formula  symmetry  functional  remark  result
Ir3InGe  R3m  ML-r²SCAN  -  shear modulus 71 GPa
AsTe2  Pnnm  ML-r²SCAN+rVV10  -  K_0 33 GPa
Nb(110) on ZnAl2O4(001) (spinel structure)  -  ML-r²SCAN+rVV10 with HSE06 band edges  -  n-SBH 1.9 eV
amorphous tantalum lithium silicon oxide (Li/(Ta+Li+Si) = 0.41, Si/(Ta+Li+Si) = 0.07)  -  ML-r²SCAN  a learned potential made the glass  total dielectric constant (electronic + ionic) 15